Surrogate-model predictions

Task: estimate the ML-r²SCAN+rVV10 result for silicon carbide (111)B (F-43m) on hafnium oxide (111) (Fm-3m).
Answer: ideal work of separation 1.94 J m-2

Q: What does ML-r²SCAN+rVV10 give for P63/mmc Ru(0001) on P212121 ZnO2H2(010) (remark: this method failed a lab check: work of separation)?
A: The ideal work of separation is 1.67 J m-2.

Task: estimate the ML-r²SCAN+rVV10 result for lithium(100) (Im-3m) on NbPd3(001) (I4/mmm).
Answer: ideal work of separation 2.45 J m-2

Task: estimate the ML-r²SCAN+rVV10 result for R-3m Pt3Te4(0001) on Pm-3m HoHg(111).
Answer: ideal work of separation 2.04 J m-2

Task: estimate the ML-r²SCAN+rVV10 result for K(110) on Y2Si2O7(110) (thortveitite structure) (remark: this method failed a lab check: a work of adhesion's change between two substrates).
Answer: ideal work of separation 0.53 J m-2

Q: What does ML-r²SCAN+rVV10 give for Co2FeAl(110) (Fm-3m) on La2BiO2(101) (I4/mmm)?
A: The ideal work of separation is 1.82 J m-2.

Task: estimate the ML-r²SCAN+rVV10 result for cobalt disilicide (111) (Fm-3m) on zinc sulfide (111)B (F-43m) (remark: this method failed a lab check: work of separation).
Answer: ideal work of separation 1.07 J m-2

Q: What does ML-r²SCAN+rVV10 give for Cmcm HfTe5(010) on R3m InSe(0001) (remark: this method failed a lab check: work of separation)?
A: The ideal work of separation is 0.2 J m-2.